Properties predicted by machine learning for possibly hypothetical materials

We ran ML-r2SCAN+rVV10 on a neutral Te monovacancy in rhombohedral CdK4Te2Zn (R-3m) (Te-rich growth conditions) and found that its E_f is 3.86 eV.
We ran ML-r2SCAN on monoclinic AgCsHfTe3 (P21/m) and found that its high-frequency dielectric constant ε∞ (r2SCAN) is 8.1.
When SrGeO3/NaSbO3 on PbHfO3(001) is calculated with an ML model of a dielectric-dependent hybrid + spin-orbit coupling (remark: this method failed a lab check), the conduction band offset (NaSbO3 relative to SrGeO3) is -0.21 eV.
When tetragonal GaLiMg2S4 (I-4) is calculated with ML-r2SCAN, the bulk modulus B0 is 54 GPa.